Estimated by a model fitted to DFT

1. wurtzite GaN (space group P63mc), C on N's site next to Ga on N's site: ML-HSE06 (remark: shallow levels aren't counted) (+/0) CTL above the VBM 1.88 eV
2. zircon-type O4SiZr, sodium–silver defect pair (Na_i–Ag_Zr): estimated HSE06 (remark: shallow levels aren't counted) (+/0) CTL above the VBM 0.29 eV
3. β-Ga2O3, copper–silicon defect pair (Cu_i–Si_O): ML-HSE06 (remark: shallow levels aren't counted) (5+/3+) CTL above the VBM 1.81 eV
4. ceria (CeO2) (space group Fm-3m), tantalum–silicon defect pair (TaCe–SiCe): estimated HSE06 (remark: shallow levels aren't counted) (3+/2+) CTL above the VBM 0.46 eV
5. diamond cubic Si, cobalt–silver defect pair (Co_i–Ag_Si): surrogate HSE06 (remark: shallow levels aren't counted) (0/−) CTL above the VBM 0.8 eV
6. zincblende InP (space group F-43m), nickel–vacancy defect pair (Ni_i–V_P): ML-estimated HSE06 (remark: shallow levels aren't counted) (0/−) CTL above the VBM 1.03 eV
7. Cu2O (space group Pn-3m), oxygen–tantalum defect pair (O_i–Ta_Cu): estimated HSE06 (remark: shallow levels aren't counted) (2+/+) CTL above the VBM 0.31 eV
8. theta-Al2O3 (space group C2/m), nitrogen–yttrium defect pair (N_i–Y_Al): ML-predicted HSE06 (remark: shallow levels aren't counted) (+/0) CTL above the VBM 2.29 eV
9. Si2N2O (space group Cmc21), C on O's site next to Mg on Si's site: ML-predicted HSE06 (remark: shallow levels aren't counted) (+/0) CTL above the VBM 1.66 eV
10. wurtzite AlN, nickel–oxygen defect pair (Ni_i–O_N): ML-predicted HSE06 (remark: shallow levels aren't counted) (2+/+) CTL above the VBM 1.58 eV
11. cubic O3Y2 (space group Ia-3), cobalt–nitrogen defect pair (Co_i–N_O): ML-predicted HSE06 (remark: shallow levels aren't counted) (2+/+) CTL above the VBM 2.07 eV
12. GaInO4Zn (space group P2/m), tungsten–lutetium defect pair (WIn–LuZn), atomically ordered alloy: estimated HSE06 (remark: shallow levels aren't counted) (3+/2+) CTL above the VBM 2.31 eV
13. zincblende SeZn (space group F-43m), oxygen–zinc defect pair (O_i–Zn_Se): surrogate HSE06 (remark: shallow levels aren't counted) (0/−) CTL above the VBM 2.41 eV
14. HfO2 (space group Pca21), nitrogen–lanthanum defect pair (N_i–La_Hf): estimated HSE06 (remark: shallow levels aren't counted) (+/0) CTL above the VBM 2.04 eV
15. wurtzite OZn, manganese–selenium defect pair (Mn_i–Se_O): estimated HSE06 (remark: shallow levels aren't counted) (3+/2+) CTL above the VBM 0.64 eV
16. HfO4Zr (space group Pc), tungsten–aluminum defect pair (WHf–AlHf), atomically ordered alloy: ML-HSE06 (remark: shallow levels aren't counted) (+/0) CTL above the VBM 3.36 eV
17. C (space group Fd-3m), scandium–boron defect pair (ScC–BC): estimated HSE06 (remark: shallow levels aren't counted) (+/0) CTL above the VBM 0.69 eV
18. alpha-quartz SiO2 (space group P3221), Al on Si's site next to interstitial Li: surrogate HSE06 (remark: shallow levels aren't counted) (0/2−) CTL above the VBM 7.54 eV
19. bixbyite In2O3, phosphorus–beryllium defect pair (PIn–BeIn): surrogate HSE06 (remark: shallow levels aren't counted) (3+/2+) CTL above the VBM 0.62 eV
20. 4H-SiC (space group P63mc), vacancy of C next to interstitial F: estimated HSE06 (remark: shallow levels aren't counted) (3+/2+) CTL above the VBM 0.43 eV
21. bromellite (BeO), zinc–sodium defect pair (ZnBe–NaBe): ML-HSE06 (remark: shallow levels aren't counted) (0/−) CTL above the VBM 2.21 eV
22. hafnon (HfO4Si), vacancy–nickel defect pair (VSi–NiSi): ML-predicted HSE06 (remark: shallow levels aren't counted) (3−/4−) CTL above the VBM 3.46 eV
23. zincblende CdTe (space group F-43m), chromium–silicon defect pair (Cr_i–Si_Cd): ML-predicted HSE06 (remark: shallow levels aren't counted) (2+/+) CTL above the VBM 1.33 eV
24. α-quartz GeO2 (space group P3121), fluorine–carbon defect pair (F_i–C_O): ML-estimated HSE06 (remark: shallow levels aren't counted) (3+/2+) CTL above the VBM 1.13 eV